To the reader: each result here is what a machine-learned model estimates the named functional would give, not a calculation or measurement. Some random noise has been added.

We consider the interface between Cu(111) and In2O3(0001) (corundum structure) containing chromium at 7.6 atoms per nm² (remark: not checked against measurements), for which the surrogate DFT-r2SCAN relaxed work of adhesion is 2.0 J/m2.
As for a film of Rh(111) on ThO2(111) (fluorite type) with 9.2 atoms of sulfur per square nanometre at the interface (remark: not checked against measurements), the relaxed film-substrate work of separation with surrogate DFT-r2SCAN comes out at 0.05 J/m2.
The surrogate DFT-r2SCAN prediction for the impurity-modified work of separation of the Al(111)/HfO2(101) (tetragonal zirconia structure) interface after the addition of 0.43 ML of aluminum (remark: not checked against measurements) is 1.18 J/m2.
Evaluating the relaxed separation energy per unit area for the Bi(0001)/Ta-ended Ta2AlC(0001) (211 MAX type) stack with 2.5 hydrogen atoms per square nanometre between the layers (remark: this method has passed no lab check, and failed one on pairs that react) with surrogate r2SCAN+rVV10 gives about 1.7 J/m2.
[surrogate DFT-r2SCAN] The relaxed work of separation (cost per unit area of detaching the film, with the impurity on the more favourable face) for Ag(111) on Ru-ended RuSi(111) (caesium chloride type) with 3.4e14 atoms/cm² of nitrogen where the two meet (remark: not checked against measurements) is 1.7 J/m2.
